Estimates from a network trained on simulations for materials that may not exist (not simulated directly)

crystal & functional & remark & barrier height for electrons going from the first layer to the second layer [eV] \\
\hline
Al$_{0.4375}$In$_{0.5625}$As/In$_{0.1875}$Al$_{0.8125}$As$_{0.5625}$Sb$_{0.4375}$ heterojunction, pseudomorphic on InP(001) & ML-HSE06+SOC & this method failed a lab check & 0.54 \\